K<sub>2</sub>TcF<sub>6</sub> (10-10) (P-3m1), from the bulk band edges
functional: ML-HSE06
IP: 6.51 eV

LiLaP4O12 (C2/c), (20-1) surface, from the bulk band edges
functional: ML-r2SCAN+U
IP: 9.27 eV

SrMoO4 (I41/a), (101) surface, from the bulk band edges
functional: ML-HSE06
IP: 6.89 eV

YNbO4 (I41/a), (001) surface, from the bulk band edges
functional: ML-HSE06
IP: 8.45 eV

La<sub>2</sub>BeSiO<sub>6</sub> (221) (Fm-3m), from the bulk band edges
functional: ML-r2SCAN
IP: 6.08 eV

KZnSb (10-12) (P-6m2), from the bulk band edges
functional: ML-HSE06
IP: 3.87 eV

BaMnO<sub>3</sub> (10-12) (P6<sub>3</sub>/mmc), from the bulk band edges
functional: ML-HSE06
IP: 6.87 eV

NaMgP (103) (P4/nmm), from the bulk band edges
functional: ML-r2SCAN
IP: 3.67 eV

Ba<sub>2</sub>Sr<sub>7</sub>Y<sub>2</sub>Si<sub>5</sub>Se<sub>10</sub> (10-1) (P2<sub>1</sub>/m), from the bulk band edges
functional: ML-HSE06
IP: 3.55 eV

Li<sub>3</sub>CaCrN<sub>3</sub> (0001) (R-3), from the bulk band edges
functional: ML-HSE06
IP: 3.03 eV

LaAcS<sub>4</sub> (20-3) (Cm), from the bulk band edges
functional: ML-HSE06
IP: 5.61 eV

Na<sub>6</sub>Zn<sub>2</sub>TeS<sub>4</sub> (010) (P2/c), from the bulk band edges
functional: ML-r2SCAN+rVV10
IP: 4.13 eV

Tc(HF<sub>2</sub>)F<sub>4</sub> (10-1) (P-1), from the bulk band edges
functional: ML-HSE06
IP: 9.87 eV

SrZn<sub>4</sub>Te<sub>5</sub> (211) (P2<sub>1</sub>3), from the bulk band edges
functional: ML-HSE06
IP: 5.58 eV

Cu<sub>5</sub>O<sub>2</sub>(PO<sub>4</sub>)<sub>2</sub> (010) (P-1), from the bulk band edges
functional: ML-r2SCAN
IP: 6.62 eV

GaSnNbO<sub>6</sub> (110) (I-4), from the bulk band edges
functional: ML-r2SCAN
IP: 7.95 eV

Zn<sub>5</sub>Si<sub>2</sub>O<sub>8</sub>F<sub>2</sub> (10-2) (P2<sub>1</sub>/c), from the bulk band edges
functional: ML-r2SCAN
IP: 7.34 eV

Na<sub>3</sub>Li<sub>3</sub>BeO<sub>4</sub> (20-23) (P6<sub>3</sub>mc), from the bulk band edges
functional: ML-HSE06
IP: 4.26 eV

BaZnF<sub>4</sub> (011) (Cmc2<sub>1</sub>), from the bulk band edges
functional: ML-HSE06
IP: 8.36 eV

CaCoO<sub>2</sub> (001) (P-42<sub>1</sub>m), from the bulk band edges
functional: ML-r2SCAN+U
IP: 2.81 eV

CuMg<sub>2</sub>AlSe<sub>4</sub> (101) (I-42m), from the bulk band edges
functional: ML-HSE06
IP: 6.08 eV

Cs2Ni(SeO4)2·6H2O (P21/c), (10-2) surface, from the bulk band edges
functional: ML-r2SCAN+U
IP: 6.52 eV

Cs2PdS2 (Ibam), (110) surface, from the bulk band edges
functional: ML-HSE06
IP: 2.93 eV

Li2PbZrF8 (I-4), (130) surface, from the bulk band edges
functional: ML-r2SCAN
IP: 8.13 eV

RbMnAs2O7 (P21/c), (10-2) surface, from the bulk band edges
functional: ML-r2SCAN+U
IP: 6.62 eV

SrMg<sub>4</sub>O<sub>5</sub> (010) (C2/m), from the bulk band edges
functional: ML-r2SCAN
IP: 4.39 eV

CsKYScS<sub>4</sub> (021) (C2), from the bulk band edges
functional: ML-r2SCAN
IP: 4.54 eV

K<sub>2</sub>CdSnO<sub>4</sub> (201) (C2), from the bulk band edges
functional: ML-HSE06
IP: 5.57 eV

KNbO3 (P-1), (001) surface, from the bulk band edges
functional: ML-HSE06
IP: 5.44 eV

Sr<sub>2</sub>NbN<sub>3</sub> (100) (Cmce), from the bulk band edges
functional: ML-HSE06
IP: 3.08 eV

HgTa<sub>2</sub>O<sub>6</sub> (110) (P4<sub>2</sub>/mnm), from the bulk band edges
functional: ML-r2SCAN
IP: 7.47 eV

SrGa<sub>2</sub>O(BO<sub>3</sub>)<sub>2</sub> (010) (Cm), from the bulk band edges
functional: ML-r2SCAN
IP: 7.49 eV